Machine-learning estimates, not calculations

CaF₂ [Fm3̄m, cubic], Liᵢ–Coᵢ center by ML-predicted hybrid DFT (HSE06) (remark: shallow levels aren't counted) → (3+/2+) charge transition level above the VBM 3.38 eV
4H-SiC [P63mc], C on Si's site next to interstitial Cu by ML-estimated hybrid DFT (HSE06) (remark: shallow levels aren't counted) → acceptor ionization energy (0/−) 2.71 eV
zinc blende ZnSe [F4̄3m, cubic], Moᵢ diffusion, singly positive by ML-hybrid DFT (HSE06) → migration barrier 0.89 eV
HfO₂ [Pca2₁, orthorhombic], W_Hf–Fe_Hf center by surrogate hybrid DFT (HSE06) → pair binding energy (Fermi level at the host's own trapped hole's level, energy released on pairing) -0.26 eV
diamond cubic Si [Fd3̄m, cubic], Crᵢ–Coᵢ center by ML-estimated hybrid DFT (HSE06) (remark: shallow levels aren't counted) → (2+/+) charge transition level below the CBM 0.71 eV
zircon-type HfSiO₄, Kᵢ–Te_O center by ML-estimated hybrid DFT (HSE06) → pair binding energy (Te_O•••• + Kᵢ• -> (Te_O-Kᵢ)•••••, energy released on pairing) -0.87 eV
alpha-quartz SiO₂, interstitial vanadium neighboring the oxygen self-interstitial by surrogate hybrid DFT (HSE06) (remark: shallow levels aren't counted) → (+/0) charge transition level above the VBM 3.99 eV
wurtzite ZnO [P63mc], La on Zn's site next to La on Zn's site by estimated hybrid DFT (HSE06) (remark: shallow levels aren't counted) → (2+/+) charge transition level above the VBM 2.48 eV
bixbyite In₂O₃, Lu_In–Ca_In center by ML-estimated hybrid DFT (HSE06) → pair binding energy (Ca_In′ + Lu_In× -> (Ca_In-Lu_In)′, energy released on pairing) 0.02 eV
cubic Sc₂O₃ [Ia3̄, cubic], Niᵢ–F_O center by surrogate hybrid DFT (HSE06) → pair binding energy (F_O′ + Niᵢ′ -> (F_O-Niᵢ)′′, energy released on pairing) 0.9 eV
fluorite CeO₂, Cᵢ–Ta_Ce center by ML-estimated hybrid DFT (HSE06) → pair binding energy (EF = Ev + Eg/2, energy released on pairing) 0.52 eV
corundum Al₂O₃ [R3̄c, rhombohedral], Mnᵢ diffusion, net charge 0 by ML-predicted DFT (r2SCAN) → migration barrier 2.38 eV
ZB GaAs, Fᵢ–W_Ga center by estimated hybrid DFT (HSE06) → pair binding energy (W_Ga• + Fᵢ′ -> (W_Ga-Fᵢ)×, energy released on pairing) 0.63 eV
rutile SnO₂ [P4₂/mnm, tetragonal], Te_O–Nb_Sn center by surrogate hybrid DFT (HSE06) (remark: shallow levels aren't counted) → (5+/3+) charge transition level above the VBM 0.45 eV
wurtzite AlN [P63mc], As on Al's site next to Sb on Al's site by surrogate hybrid DFT (HSE06) → pair binding energy (As_Al× + Sb_Al•• -> (As_Al-Sb_Al)••, energy released on pairing) 0.42 eV
MoS2 [P63/mmc], Cu migration by the interstitial mechanism, bulk 2H, charge +2 by ML-predicted DFT (r2SCAN) → migration barrier 0.67 eV